Surrogate-model predictions

We ran ML-predicted HSE06 on the 1NN complex of C at a site normally held by Al with Zn substituting for Al in wurtzite AlN in P63mc and found that its neutral binding energy is 4.05 eV.
When a complex of a vacancy left by a missing Si atom and interstitial K at nearest-neighbour separation in α-quartz SiO2 in P3221 is calculated with surrogate HSE06, the binding energy for v_Si(0) + K_i(+1) → v_Si–K_i(+1) is 1.13 eV.
We ran ML-predicted HSE06 on interstitial Cl directly beside the Cu interstitial in silicon and found that its fixed-charge binding energy for Cl_i(+1) + Cu_i(+1) → Cl_i–Cu_i(+2) is -0.06 eV.
When the K_i defect adjacent to an empty B lattice site in c-BN is calculated with surrogate HSE06, the association energy for v_B(-1) + K_i(+1) → v_B–K_i(0) is 3.33 eV.
When Sn on the Si sublattice next to C on the Si sublattice in β-Si3N4 is calculated with ML-estimated HSE06, the pair binding energy for a Fermi level at the valence band's top is 0.6 eV.
We ran ML-estimated HSE06 on a nearest-neighbor pair of barium at a hafnium site and arsenic at an oxygen site in monoclinic HfO2 and found that its pair binding energy at total charge +1 is 2.9 eV.
When one Nb atom in place of a host Ga atom with the Mg_Ga substitutional defect as its nearest neighbour in zinc-blende GaP in F-43m is calculated with surrogate HSE06, the fixed-charge binding energy for Mg_Ga(-1) + Nb_Ga(0) → Mg_Ga–Nb_Ga(-1) is 0.07 eV.
We ran ML-predicted HSE06 on the Mo_Ga-Sc_Ga complex in wurtzite GaN in P63mc and found that its binding energy of the neutral pair is 0.15 eV.